Task: estimate the ML-r²SCAN+rVV10 result for As₂₈S₇₂ glass (remark: a learned potential made the glass).
Answer: ΔE_f -0.01 eV/atom